# Approximate values from a learned model for known or invented materials

Task: estimate the ML-r2SCAN result for Pt3GeGa2 (space group P21/m).
Answer: predicted band gap 0.00 eV

Q: What does ML-r²SCAN with HSE06 band edges give for substitutional vanadium on the Ga site in ordered Ga0.5Al0.5F3 (space group R-3) (remark: further charges may be stable)?
A: The transition level above valence band (+1/0) is 3.98 eV.

Task: estimate the ML-r²SCAN+rVV10 result for the francium lead chloride FrPb2Cl5 (space group I4/mcm) (remark: without LO-TO splitting).
Answer: highest zone-center phonon frequency 216 cm-1

Q: What does ML-r²SCAN+rVV10 with HSE06 band edges give for the La2SiO5(100)/AlGa3N4(010) [wurtzite (11-20)] heterointerface?
A: The valence offset (film less substrate) is -1.50 eV.

Task: estimate the ML-r²SCAN+rVV10 result for KSbCl4 (space group C2/c).
Answer: hole mass 3.00 m_e

Task: estimate the ML-r²SCAN+rVV10 result for Sr2PaCl7F (space group Imm2).
Answer: mean electron effective mass 14.2 m_e

Task: estimate the ML-r2SCAN result for RhPt2Cu (space group P4/mmm).
Answer: plasma frequency 6.62 eV

Task: estimate the ML-r²SCAN+rVV10 result for bilayer AgBiP2S6 (remark: this method failed a lab check).
Answer: work of separation 0.267 J/m²

Task: estimate the ML-r²SCAN+rVV10 result for amorphous Sn80B15Mg5 oxide (remark: a learned potential made the glass).
Answer: Young's modulus 120 GPa

Task: estimate the ML-HSE06 + SOC result for Si0.75Ge0.25/Si0.125Ge0.875 on Si(001) (remark: this method failed a lab check).
Answer: hole barrier from the first layer into the second -0.66 eV

Q: What does ML-PBEsol give for the vanadium tin carbide V3SnC (space group Pm-3m)?
A: The shear modulus is 103 GPa.

Task: estimate the ML-r²SCAN on a learned potential's paths result for Zn_i migration in Zn-Al compound Zn3Al (space group Cmcm) (path: the easiest).
Answer: migration barrier 0.01 eV

Q: What does ML-r²SCAN+rVV10 give for strontium thioaluminate (space group Cccm)?
A: The hole mass is 1.16 m_e.

Q: What does ML-HSE06 + SOC give for In0.6875Ga0.3125As/GaSb on In0.875Ga0.125As(001) (remark: this method failed a lab check)?
A: The hole barrier from the first layer into the second is -0.60 eV.

Task: estimate the ML-r²SCAN+rVV10 result for the (001) facet of lithium cobalt iron sulfide Li4CoFeS4 (space group Cm).
Answer: surface energy 0.43 J/m2

Task: estimate the ML-r²SCAN+rVV10 with HSE06 band edges result for the Xe(100)/MgGeAs2(100) heterointerface.
Answer: valence offset (film less substrate) -3.33 eV